Learned estimates of DFT results for known or invented materials.

Crystal	Method	Remark	Estimated Tauc gap [eV]
non-crystalline Ge–Te–Se (19 at.% Ge, 15 at.% Te and 66 at.% Se)	ML-r2SCAN with HSE06's shift	a learned potential made the glass; this method failed a lab check	1.38
non-crystalline Hf-Si-O-N (cation ratio Hf:Si = 76:24, N/(N+O) = 0.22)	ML-r2SCAN with HSE06's shift	a learned potential made the glass; this method failed a lab check	4.16
non-crystalline SiTiScOx (Si:Ti:Sc = 48:40:12)	ML-r2SCAN with HSE06's shift	a learned potential made the glass; this method failed a lab check	4.51
amorphous Si88P12 oxynitride with 7% N	ML-r2SCAN with HSE06's shift	a learned potential made the glass; this method failed a lab check	6.95
amorphous La83C17 oxide	ML-r2SCAN with HSE06's shift	a learned potential made the glass; this method failed a lab check	4.92
non-crystalline Sb–P–Te (28 at.% Sb, 17 at.% P and 55 at.% Te)	ML-r2SCAN with HSE06's shift	a learned potential made the glass; this method failed a lab check	0.63
non-crystalline AlTiLaOx (Al:Ti:La = 65:28:7)	ML-r2SCAN with HSE06's shift	a learned potential made the glass; this method failed a lab check	4.42
non-crystalline zinc lithium calcium oxide (Li/(Zn+Li+Ca) = 0.16, Ca/(Zn+Li+Ca) = 0.06)	ML-r2SCAN with HSE06's shift	a learned potential made the glass; this method failed a lab check	2.44
amorphous Sb26Na16Te58	ML-r2SCAN with HSE06's shift	a learned potential made the glass; this method failed a lab check	0.83
amorphous Zr43Mo29Ir28 oxide	ML-r2SCAN with HSE06's shift	a learned potential made the glass; this method failed a lab check	3.72
non-crystalline SiMgBOx (Si:Mg:B = 49:45:6)	ML-r2SCAN with HSE06's shift	a learned potential made the glass; this method failed a lab check	5.99
amorphous Al34W30Y21Sn15 oxide	ML-r2SCAN with HSE06's shift	a learned potential made the glass; this method failed a lab check	4.29
non-crystalline Ba-Al-O-N (cation ratio Ba:Al = 84:16, N/(N+O) = 0.1)	ML-r2SCAN with HSE06's shift	a learned potential made the glass; this method failed a lab check	2.91
amorphous Ni58Zr26Al16 oxide	ML-r2SCAN with HSE06's shift	a learned potential made the glass; this method failed a lab check	4.55
non-crystalline SiAlCaOx (Si:Al:Ca = 39:32:29)	ML-r2SCAN with HSE06's shift	a learned potential made the glass; this method failed a lab check	6.29
amorphous Ge39Ta34Al27 oxide	ML-r2SCAN with HSE06's shift	a learned potential made the glass; this method failed a lab check	5.02
amorphous Ge64Al36 oxynitride with 25% N	ML-r2SCAN with HSE06's shift	a learned potential made the glass; this method failed a lab check	3.93
amorphous Al61Sn30Nb9 oxide	ML-r2SCAN with HSE06's shift	a learned potential made the glass; this method failed a lab check	3.97
non-crystalline AlBTeSiOx (Al:B:Te:Si = 47:27:15:11)	ML-r2SCAN with HSE06's shift	a learned potential made the glass; this method failed a lab check	4.58
amorphous Hf70La19Si7Nb4 oxide	ML-r2SCAN with HSE06's shift	a learned potential made the glass; this method failed a lab check	4.90
non-crystalline As–P–Se (11 at.% As, 2 at.% P and 87 at.% Se)	ML-r2SCAN with HSE06's shift	a learned potential made the glass; this method failed a lab check	1.48
non-crystalline AlTaOx (Al:Ta = 68:32)	ML-r2SCAN with HSE06's shift	a learned potential made the glass; this method failed a lab check	4.98
non-crystalline Ge–Si–Sb–Te (13 at.% Ge, 9 at.% Si, 3 at.% Sb and 75 at.% Te)	ML-r2SCAN with HSE06's shift	a learned potential made the glass; this method failed a lab check	0.68
non-crystalline WZnOx (W:Zn = 68:32)	ML-r2SCAN with HSE06's shift	a learned potential made the glass; this method failed a lab check	4.19
non-crystalline Si-Ti-O-N (cation ratio Si:Ti = 64:36, N/(N+O) = 0.42)	ML-r2SCAN with HSE06's shift	a learned potential made the glass; this method failed a lab check	3.45
non-crystalline TaScOx (Ta:Sc = 64:36)	ML-r2SCAN with HSE06's shift	a learned potential made the glass; this method failed a lab check	4.80
amorphous Ta43Ge35Ti22 oxide	ML-r2SCAN with HSE06's shift	a learned potential made the glass; this method failed a lab check	4.57
non-crystalline SiNaBaOx (Si:Na:Ba = 66:27:7)	ML-r2SCAN with HSE06's shift	a learned potential made the glass; this method failed a lab check	5.98
non-crystalline SiZrBaOx (Si:Zr:Ba = 36:35:29)	ML-r2SCAN with HSE06's shift	a learned potential made the glass; this method failed a lab check	5.58
non-crystalline Ti-Sr-O-N (cation ratio Ti:Sr = 67:33, N/(N+O) = 0.48)	ML-r2SCAN with HSE06's shift	a learned potential made the glass; this method failed a lab check	3.18
non-crystalline aluminum lanthanum boron oxide (Al0.6La0.25B0.15O1.5)	ML-r2SCAN with HSE06's shift	a learned potential made the glass; this method failed a lab check	6.23
non-crystalline titanium lead oxide (Pb/(Ti+Pb) = 0.14)	ML-r2SCAN with HSE06's shift	a learned potential made the glass; this method failed a lab check	3.78